| crystal | space group | system | functional | ionization potential [eV] |
|---|---|---|---|---|
| SrCu2Se2 | P-1 | (11-3) surface | ML-r²SCAN+rVV10 | 4.1 |
| CdSiAsP | Cmcm | (001) surface | ML-r²SCAN+rVV10 | 5.3 |
| BeAl2O4 | R-3 | (0001) surface | ML-DFT (r2SCAN) | 6.5 |
| KZrPS₅ | C2/m, monoclinic | (010) surface | ML-r²SCAN+rVV10 | 5.7 |
| AsCrN₃ | P2₁, monoclinic | (001) surface | ML-DFT (r2SCAN) | 5.3 |
| Be4Te3Se | P-4m2 | (102) surface | ML-DFT (r2SCAN) | 5.7 |
| KLiCuGe₄O₁₀ | P-1, triclinic | (01-1) surface | ML-DFT (r2SCAN) | 5.9 |
| Ba₂ZnWO₆ | I4/m, tetragonal | (100) surface | ML-DFT (r2SCAN) | 5.8 |